Surrogate-model predictions

ML-predicted r2SCAN predicts that substitutional Au on the Ta sublattice diffusing with a Ta vacancy in TaC (Fm-3m) (rock-salt) has a migration barrier of 4.81 eV.
ML-estimated HSE06 gives As migration by the interstitial mechanism in ZnS (F-43m) (zinc-blende, charge +1) a migration barrier of 0.87 eV.
ML-estimated r2SCAN gives C migration by the vacancy mechanism in HfO2 (Pca21) (polar orthorhombic, on Hf's site, paired with a vacancy of Hf, charge -4) an activation energy for migration of 3.02 eV.
surrogate r2SCAN predicts that He_i carrying total charge 0 in AlAs (zinc-blende) has an energy barrier for diffusion (excluding formation) of 0.83 eV.
ML-estimated HSE06 predicts that diffusing Br interstitials in charge state -1 in BeO (wurtzite) has a long-range migration barrier of 1.67 eV.
ML-estimated r2SCAN gives the +5 state of interstitial P atoms in rock-salt MgO a rate-limiting migration barrier of 3.44 eV.
ML-predicted HSE06 predicts that interstitial vanadium diffusion in monoclinic zirconia (charge state +5) has a migration barrier of 2.02 eV.
ML-r2SCAN gives interstitial Mn, q = +2 in TiO2 (I41/amd) (anatase) a hopping barrier for long-range diffusion of 0.84 eV.
surrogate r2SCAN gives migration of interstitial Sn in GaSb (F-43m) (zinc-blende, charge +2) a diffusion barrier of 1.21 eV.
surrogate r2SCAN gives the +1 state of diffusing Zr interstitials in SiC (4H) a migration energy of 2.33 eV.
ML-HSE06 gives the -1 state of interstitially diffusing H in α-quartz SiO2 a migration barrier of 0.74 eV.
estimated HSE06 predicts that La migration by the vacancy mechanism in ZnTe (F-43m) (zinc-blende, on Zn's site, paired with a vacancy of Zn, charge -1) has a migration barrier of 1.69 eV.
ML-estimated HSE06 predicts that interstitial Pd [+3] in HfSiO4 (zircon-type) has a rate-limiting migration barrier of 1.01 eV.
estimated r2SCAN gives Pt(i)(+2) in Si3N4 (β-phase) a migration energy of 0.61 eV.
estimated r2SCAN predicts that the Ti interstitial [+2] in rutile SnO2 has a migration barrier of 1.1 eV.
ML-predicted r2SCAN predicts that Zr substituting Ga and migrating via a Ga vacancy, q = -2 in zinc-blende GaP has a hopping barrier for long-range diffusion of 2.16 eV.